YAl14Ga3Ag in Pmn21, (100) surface; an ML model of the study of adsorption in HSE06 (starting from r2SCAN's structures); energy of adsorption of CO from the Heyd–Scuseria–Ernzerhof (HSE06) functional -0.76 eV
(01-18)-oriented rhombohedral Ca3MgPt8 surface in R-3m; ML-RPBE; E_ads of CO (RPBE) -1.86 eV
(210)-oriented cubic MgAl7Sb8 surface in F-43m; ML-RPBE; O adsorption energy (RPBE) -0.80 eV
(01-13)-oriented trigonal Li2Zn8Ag7 surface in P3m1; an ML model of the study of adsorption in HSE06+D4 (starting from r2SCAN's structures); energy change on sulfur adsorption using the HSE06 hybrid functional with Grimme's D4 dispersion -1.56 eV
(001)-oriented tetragonal IrRu2Ge2 surface in I4/mmm; ML-r2SCAN; ΔE_ads(NH3) at the r²SCAN level -0.75 eV
(001)-oriented tetragonal Mn9Ga8Sb2 surface in I4/mmm; an ML model of the study of adsorption in HSE06+D4 (starting from r2SCAN's structures); energy change on oxygen adsorption using the HSE06 hybrid functional with Grimme's D4 dispersion 1.29 eV
(210)-oriented monoclinic Sb9Ir3B4 surface in Pm; ML-RPBE; H adsorption energy (RPBE) -0.35 eV
(010)-oriented monoclinic CoGe2As3 surface in Cc; an ML model of the study of adsorption in HSE06 (starting from r2SCAN's structures); hybrid-DFT (HSE06) adsorption energy for *S -0.15 eV
(110)-oriented tetragonal SrPtZnAl2 surface in I4mm; ML-RPBE; H adsorption energy (RPBE) -0.27 eV
(110)-oriented cubic Cu3Ag6Zn2Si2 surface in I-43m; ML-RPBE; E_ads of CH3 (RPBE) 1.05 eV
(10-10)-oriented hexagonal Sc6Al11FePd2 surface in P-62m; ML-RPBE; E_ads of OH (RPBE) -1.94 eV
LiPd2Cu in I-4m2, (112) surface; ML-r2SCAN; C adsorption energy (r2SCAN) 2.31 eV
(021)-oriented orthorhombic BaCuTiS3 surface in Cmcm; an ML model of the study of adsorption in HSE06 (starting from r2SCAN's structures); hybrid-DFT (HSE06) adsorption energy for *H 0.09 eV
(301)-oriented tetragonal YNi8 surface in I4/mmm; ML-RPBE; H adsorption energy (RPBE) -0.62 eV
(110)-oriented tetragonal V5Se4 surface in I4/m; ML-r2SCAN; N adsorption energy (r2SCAN) 0.47 eV
(010)-oriented monoclinic MgBe2Te3 surface in Cc; an ML model of the study of adsorption in HSE06 (starting from r2SCAN+rVV10's structures); hybrid-DFT (HSE06) adsorption energy for *S 0.14 eV
(001)-oriented tetragonal Mn7Ga8CuRuAu7 surface in P4/nmm; ML-BEEF-vdW, on RPBE's structures; BEEF-vdW adsorption energy of CO -0.56 eV
(110)-oriented cubic Mn3Al2Fe surface in Pm-3m; ML-RPBE; H adsorption energy (RPBE) -0.47 eV
(201)-oriented tetragonal Y2Pt2Sn surface in P4/mbm; ML-RPBE; N adsorption energy (RPBE) 0.09 eV
(100)-oriented tetragonal YPO4 surface in I41/amd; ML-r2SCAN; O adsorption energy (r2SCAN) 3.05 eV
(20-1)-oriented monoclinic BaAcGaS4 surface in P21/m; ML-RPBE; H adsorption energy (RPBE) 1.34 eV
(10-17)-oriented rhombohedral Li7BaN surface in R32; an ML model of the study of adsorption in HSE06 (starting from r2SCAN's structures); hybrid-DFT (HSE06) adsorption energy for *F -2.91 eV
(110)-oriented tetragonal Cr3MnGa2 surface in P4mm; ML-RPBE; N adsorption energy (RPBE) -0.61 eV
Ta4MoY in P4/mmm, (111) surface; ML-r2SCAN; ΔE_ads(H2O) at the r²SCAN level -0.95 eV
V5RhGa2 in P-4m2, (110) surface; ML-RPBE; E_ads of CO (RPBE) -2.27 eV
(001)-oriented monoclinic Pd7Al12 surface in Pm; ML-RPBE; E_ads of CO (RPBE) -0.36 eV
(20-1)-oriented monoclinic CaAgO2 surface in C2/m; ML-RPBE; E_ads of HCOO (RPBE) -0.58 eV
Ba4Nb14O23 in Cmmm, (100) surface; an ML model of the study of adsorption in HSE06 (starting from r2SCAN's structures); hybrid-DFT (HSE06) adsorption energy for *H -0.73 eV
(012)-oriented orthorhombic TbSc6Ga6 surface in Immm; ML-RPBE; H adsorption energy (RPBE) -0.88 eV
(10-3)-oriented monoclinic Hf4Zn6Sn2Mo3 surface in Pm; ML-RPBE; N adsorption energy (RPBE) -1.80 eV
(103)-oriented tetragonal Y5NiS4 surface in I4/m; ML-RPBE; H adsorption energy (RPBE) -0.58 eV
(221)-oriented cubic Sc4NiPd surface in F-43m; an ML model of the study of adsorption in HSE06 (starting from r2SCAN's structures); hybrid-DFT (HSE06) adsorption energy for *H -1.25 eV